Surrogate-model predictions for materials that may not exist (not simulated directly)

Crystal & Symmetry & Theory & Direct-transition absorption coefficient α(589 nm) [per μm] \\
\hline
KGdS₂O₈ & P-3, No. 147 & ML-r²SCAN shifted to the HSE06 gap & 0.0 \\
HgBaS₂ & P4/mmm, No. 123 & ML-r²SCAN+rVV10 shifted to the HSE06 gap & 1.0 \\
ScCuBi₂S₅ & Cmc2₁, No. 36 & ML-r²SCAN+rVV10 shifted to the HSE06 gap & 1.8 \\
NpScSr₂As₄ & P2/m, No. 10 & ML-r²SCAN+rVV10 shifted to the HSE06 gap & 33.1 \\
YAg₂NaBr₆ & R3, No. 146 & ML-r²SCAN+rVV10 shifted to the HSE06 gap & 0.0 \\
Zn₃H₁₀Cl₃NSi & P2₁, No. 4 & ML-r²SCAN+rVV10 shifted to the HSE06 gap & 0.0 \\
SrAtWO6 & C2 & ML-r²SCAN shifted to the HSE06 gap & 0.0 \\
InZnYTe₃ & Cmcm, No. 63 & ML-r²SCAN+rVV10 shifted to the HSE06 gap & 2.8 \\
C₂H₇GdO₈S & P-1, No. 2 & ML-r²SCAN+rVV10 shifted to the HSE06 gap & 0.0 \\
InSi3N5 & Pna21 & ML-r²SCAN shifted to the HSE06 gap & 0.0 \\
IrNiKCl₆ & P312, No. 149 & ML-r²SCAN+U+rVV10 shifted to the HSE06 gap & 0.0 \\
AlAgNa₂Cl₆ & P2₁, No. 4 & ML-r²SCAN+rVV10 shifted to the HSE06 gap & 0.0 \\